To the reader: each result here is what a machine-learned model estimates the named functional would give, not a calculation or measurement. Some random noise has been added.

Method: surrogate HSE06; property: complex binding energy for neutral pair from neutral constituents (positive = bound); structure: the Al-Si pair (Al_Zn–Si_O) in B4 ZnO; value: 0.6 eV.
Within the surrogate HSE06 approximation, the pair binding energy (isolated defects minus complex) for neutral pair from neutral constituents for a substitutional Na dopant adjacent to a substitutional Au dopant in diamond-cubic Ge (Fd-3m, No. 227) takes the value 1.1 eV.
For an interface between ScPd$_{3}$ (relaxed from COD 1523568) and Si(100) containing an extra O atom between lattice sites (remark: an idealized interface), the surrogate r²SCAN bulk-to-interface segregation energy is -0.8 eV.
[surrogate HSE06] The complex binding energy (neutral defects, positive if bound) for a Sn–Bi defect pair (Sn_Ga–Bi_O) in beta-gallium oxide (C2/m) is about 1.0 eV.
Entry for Hf on Ge's site next to interstitial Fe in zinc-blende SiGe (F-43m, an ordered alloy): surrogate HSE06 pair binding energy (positive = bound) for neutral defects = about 2.2 eV.
Surrogate HSE06 neutral-interstitial binding energy for the complex formed when an interstitial Ti atom joins a vacancy decorated with three B on adjacent substitutional sites in diamond cubic Si (Fd-3m): 4.0 eV.
Based on surrogate HSE06, the binding energy (positive if they attract) (between neutral defects) for a defect pair of a Co dopant on a B site and Cr in an interstitial position in c-BN is estimated at about 2.97 eV.
Surrogate HSE06 predicts the complex binding energy for neutral defects (energy released on pairing) for a platinum–gold defect pair (Ptᵢ–Au_{B}) in h-BN to be about 5.28 eV.
The surrogate HSE06 functional places the association energy (neutral pair from neutral constituents, positive means attraction) for the Zr interstitial next to the Au interstitial in germanium at about 1.89 eV.
Next is the (Ruᵢ + Znᵢ) complex in zinc-blende indium monophosphide, where surrogate HSE06 puts the pairing energy (positive = bound) for neutral defects at 1.03 eV.
Note that the surrogate HSE06 binding energy (positive if they attract) (between neutral defects) for Si<sub>Ga</sub>–Cr<sub>i</sub> in wurtzite GaN is 0.8 eV.
For a system consisting of a Bi dopant on a Si site next to a Sb dopant on a Si site in zinc-blende Si₀.₅Ge₀.₅ (an ordered alloy), the surrogate HSE06 binding energy (positive if they attract) (between neutral defects) is 0.40 eV.
The surrogate HSE06 association energy (neutral defects, positive means attraction) for the (Br_{Se} + Nᵢ) complex in 2H-WSe₂ is 1.3 eV.
For a vacancy of O next to Re on Sc's site in cubic Sc2O3 (Ia-3), we find the surrogate HSE06 binding energy Eb for neutral pair from neutral constituents (positive means attraction) to be 0.4 eV.
